ML estimates for possibly hypothetical materials (not first-principles results)

ML-r2SCAN meta-GGA run on In₃ZnF₆ (No. 14) finished: elastic stiffness constant C13 = 31 GPa
ML-r2SCAN meta-GGA run on Sc₃MnZn₅Au (No. 123) finished: elastic stiffness constant C13 = 77 GPa
ML-r2SCAN+U run on Sn₇O₁₂ (No. 148) finished: elastic stiffness constant C13 = 42 GPa
ML-r2SCAN meta-GGA run on Sc₁₀Si₁₇ (No. 44) finished: elastic stiffness constant C13 = 52 GPa
ML-r2SCAN meta-GGA run on AlIrSiN (No. 129) finished: elastic stiffness constant C13 = 133 GPa
ML-r2SCAN meta-GGA run on zinc gallium telluride (No. 82) finished: elastic stiffness constant C13 = 27 GPa
ML-r2SCAN meta-GGA run on Pd5Se3S2 (P-3m1) finished: elastic stiffness constant C13 = 67 GPa
ML-r2SCAN meta-GGA run on RhCdRuO₆ (No. 102) finished: elastic stiffness constant C13 = 141 GPa
ML-r2SCAN+rVV10 run on Mn₃Ni₂₄Ge₃Sb₂ (No. 123) finished: elastic stiffness constant C13 = 153 GPa
ML-r2SCAN meta-GGA run on ErFeSi (No. 62) finished: elastic stiffness constant C13 = 57 GPa
ML-r2SCAN meta-GGA run on Ta4C2RhS (P-6m2) finished: elastic stiffness constant C13 = 175 GPa
ML-r2SCAN meta-GGA run on Ca5In (P4/mmm) finished: elastic stiffness constant C13 = 17 GPa
ML-r2SCAN meta-GGA run on Mg₈NiZn₂ (No. 12) finished: elastic stiffness constant C13 = 29 GPa
ML-r2SCAN+rVV10 run on Ca₂CdTe₃ (No. 9) finished: elastic stiffness constant C13 = 25 GPa
ML-r2SCAN+U run on Sr3Sn2VSe9 (P-3m1) finished: elastic stiffness constant C13 = 37 GPa
ML-r2SCAN meta-GGA run on La₂ZnNiRh (No. 123) finished: elastic stiffness constant C13 = 52 GPa
ML-r2SCAN meta-GGA run on Sc₃Pd₄N (No. 166) finished: elastic stiffness constant C13 = 98 GPa
ML-r2SCAN meta-GGA run on CaPdSr (No. 62) finished: elastic stiffness constant C13 = 24 GPa
ML-r2SCAN meta-GGA run on Ca₃Y₆Sn₂PbS₁₅ (No. 4) finished: elastic stiffness constant C13 = 40 GPa
ML-r2SCAN meta-GGA run on MgNbVO₆ (No. 193) finished: elastic stiffness constant C13 = 66 GPa
ML-r2SCAN meta-GGA run on ordered Cu₃Zn₀.₅Mg₀.₅ (No. 25) finished: elastic stiffness constant C13 = 89 GPa
ML-r2SCAN meta-GGA run on Sr₄Ir₂As₃ (No. 12) finished: elastic stiffness constant C13 = 30 GPa
ML-r2SCAN meta-GGA run on YZn₉Co₃Bi₅Ir₁₈ (No. 6) finished: elastic stiffness constant C13 = 133 GPa
ML-r2SCAN meta-GGA run on ordered Ca₁.₅Ba₁.₅Cu₂ (No. 38) finished: elastic stiffness constant C13 = 16 GPa